These calculated values have been blurred a little, so none is exact.

The approximate hybrid DFT (HSE06) data give the metastable transition level below conduction band (-1/-2) for Mg on the B site complexed with Mg on the B site (Mg_{B}–Mg_{B}) in hexagonal boron nitride (remark: Mg_B–Mg_B can rearrange into a lower defect) as about 2.38 eV.
This section concerns nitrogen sitting on arsenic or phosphorus sites where the In₀.₅Al₀.₅As layer meets the underlying InP(001) (1.43 × 10¹⁴ atoms per square centimeter), whose shift of the band offsets (In0.5Al0.5As less InP) in approximate hybrid DFT (HSE06) is -0.01 eV.
Using approximate hybrid DFT (HSE06), we find that the metastable transition level above valence band (+1/0) for F on the O site complexed with Si on the Hf site (F_{O}–Si_{Hf}) in HfZrO₄ (hafnium zirconate) (Pc, monoclinic, alloy with ordered site occupancy) is about 4.82 eV.
The top of the highest hop in which the guest moves for F migration by the vacancy mechanism in HfO2 (Pca21, polar orthorhombic, on O's site, paired with a vacancy of O, charge +1) (remark: At the highest saddle the closed shell isn't the lowest electronic state; If the spin changes on the way, to 2 unpaired electrons, the barrier in r2SCAN could be as low as 2.42 eV; If the spin changes on the way, to 2 unpaired electrons, the barrier in HSE06 could be as low as 2.57 eV; In r2SCAN, in the smaller cell, this record's own spin lies at only 1.73 eV at the highest saddle of the path with 2 unpaired electrons), according to approximate DFT (r2SCAN), is about 2.97 eV.
Within approximate DFT (r2SCAN), the upper bound on the migration barrier (in all three dimensions) for Bᵢ diffusion in TiO₂ (titanium(IV) oxide) (P4₂/mnm, tetragonal, rutile, q = +3) comes to 1.65 eV.
For the hole barrier for a hexagonal NbB₂(112̄0)/orthorhombic Si₂N₂O(110) Schottky contact (remark: this method failed a lab check: a barrier's change between two metals on one substrate), the approximate r²SCAN+rVV10 with HSE06 band edges value is 3.2 eV.
The electron barrier from the first layer into the second that approximate HSE06 + SOC assigns to the MgS₀.₆₈₇₅Se₀.₀₆₂₅Te₀.₂₅/CdSe₀.₁₈₇₅S₀.₈₁₂₅ interface grown on InP(001) is -1.34 eV.
For the segregation energy (from the interior of Si) for Bi substituting for Ge or Si at the Si₀.₅Ge₀.₅/Si(001) heterointerface (1.69 × 10¹⁴ atoms per square centimeter) (remark: the alloy is an ordered stand-in), the approximate hybrid DFT (HSE06) value is about -0.04 eV.
Property: migration barrier (in all three dimensions); system: Hf migration by the interstitial mechanism in ZnS (F-43m, zinc-blende, charge +4) (remark: In r2SCAN a form with the displaced host atom further from the guest, or the host further rearranged, lies up to 0.3 eV below the lowest compact form); approximate DFT (r2SCAN) value: 1.2 eV.
As for a cubic AlAs(100)/orthorhombic PdP₂O₆(010) stack, the valence offset (film less substrate) with approximate r²SCAN+rVV10 with HSE06 band edges comes out at 0.88 eV.
For the lowest energy found relative to the nearest pair (charge 0, 4.4 Å apart) of N on the O site complexed with Nb on the Zr site (N_{O}–Nb_{Zr}) in baddeleyite (zirconium(IV) oxide), approximate DFT (r2SCAN) yields about 0.35 eV.
The binding energy (positive if they attract) (between neutral defects) for O on N's site next to a vacancy of N in BN (F-43m) (remark: O_N–v_N can rearrange into a lower defect; v_N can rearrange into a lower defect), according to approximate hybrid DFT (HSE06), is about 3.12 eV.
Our approximate hybrid DFT (HSE06) estimate of the binding energy (positive if they attract) (between neutral defects) for S on the N site complexed with Sn on the Ga site (S_{N}–Sn_{Ga}) in wurtzite gallium mononitride (P6₃mc, hexagonal) is -0.58 eV.
In the approximate HSE06 + SOC description of the Mg₀.₈₁₂₅Cd₀.₁₈₇₅Se/Cd₀.₇₅Hg₀.₂₅S interface grown on InP(001), the hole barrier from the first layer into the second is -0.2 eV.
The approximate DFT (r2SCAN) result for the unrelaxed work of separation of the Mo₃Cu–a-ZrO₂ interface (remark: a learned potential made the glass) is 1.9 J/m².
Note on the Te–vacancy pair moving on the As sublattice in AlAs (aluminium arsenide) (F4̄3m, cubic, zinc-blende, q = +2) (remark: The guest and the vacancy have formal charges of one sign, so they may repel, and be kept together only by the definition): top of the highest hop in which the guest moves with approximate hybrid DFT (HSE06) is about 2.49 eV.
This section concerns a hexagonal GaN(101̄0)/tetragonal SnO₂(110) stack, whose valence offset (film less substrate) in approximate r²SCAN+rVV10 with HSE06 band edges is 0.8 eV.
Here the transition level below conduction band (+4/+3) for N on the O site complexed with N on the O site (N_{O}–N_{O}) in B1 magnesium monoxide (remark: N_O–N_O(+4) may not be converged) is given by approximate hybrid DFT (HSE06) as 6.14 eV.
